## BaF₂(111) grown on cubic C(110)
ML-r²SCAN+rVV10 results
interface dipole: -0.86 eV

## P4/mmm TiAl(110) on Fm-3m RbI(100)
ML-r²SCAN+rVV10 results
interface dipole: 1.64 eV

## Fm-3m CaS(100) on Pm-3m Na3OCl(100)
ML-r²SCAN+rVV10 results
interface dipole: 0.97 eV

## P4/nmm Ta2Se(001) on Fd-3m ZnGa2O4(110)
ML-r²SCAN+rVV10 results
interface dipole: -0.76 eV

## Fd-3m TiW(100) [bcc (100)] on R-3m NaHoS2(10-14)
ML-r²SCAN+rVV10 results
interface dipole: 0.82 eV

## P4/nmm PrOBr(001) on Amm2 BaTiO3(100)
ML-r²SCAN+rVV10 results
interface dipole: -0.70 eV

## K₂Pt(111) grown on La₂O₂S(0001)
ML-r²SCAN+rVV10 results
interface dipole: -0.99 eV

## Mg(101̄1) grown on Cu₃TaS₄(110)
ML-r²SCAN+rVV10 results
interface dipole: -0.01 eV

## W₂C(010) grown on RbHoSe₂(0001), lattice match 2
ML-r²SCAN+rVV10 results
interface dipole: 3.25 eV

## R-3m KLuS2(10-14) on Pnma BaCu2S2(001)
ML-r²SCAN+rVV10 results
interface dipole: -1.39 eV

## TbMg(100) grown on Cu₃TaTe₄(100)
ML-r²SCAN+rVV10 results
interface dipole: -1.08 eV

## BaAg₂(011) grown on ZrSe₃(001)
ML-r²SCAN+rVV10 results
interface dipole: -2.99 eV

## Ca₂Al₂O₅(010) grown on tetragonal HfO₂(100)
ML-r²SCAN+rVV10 results
interface dipole: 0.50 eV

## Fd-3m C(110) on Cmc21 Si2N2O(110)
ML-r²SCAN+rVV10 results
interface dipole: 0.40 eV

## TaRu(101) grown on HfSiO₄(100)
ML-r²SCAN+rVV10 results
interface dipole: 0.55 eV

## LiZn(111) grown on AgTcO₄(001)
ML-r²SCAN+rVV10 results
interface dipole: -2.77 eV

## tetragonal BaTiO₃(100) grown on Cu₂CdSiTe₄(103)
ML-r²SCAN+rVV10 results
interface dipole: -0.43 eV

## BiNbO₄(010) grown on Bi₂O₂Te(103)
ML-r²SCAN+rVV10 results
interface dipole: -0.96 eV

## P63/mmc Er(10-10) on Cm AlGa3N4(010) [wurtzite (11-20)]
ML-r²SCAN+rVV10 results
interface dipole: -0.59 eV

## Ta₂C(101̄0) grown on CaMoO₄(001)
ML-r²SCAN+rVV10 results
interface dipole: 0.01 eV

## TiN(100) grown on CuRhO₂(101̄4)
ML-r²SCAN+rVV10 results
interface dipole: -1.95 eV

## SnF₄(001) grown on monoclinic HfO₂(111)
ML-r²SCAN+rVV10 results
interface dipole: 0.60 eV

## CaO₂(001) grown on SrS₂(100)
ML-r²SCAN+rVV10 results
interface dipole: -0.59 eV

## rhombohedral Al₂O₃(112̄3) grown on ZnSnP₂(110)
ML-r²SCAN+rVV10 results
interface dipole: -0.84 eV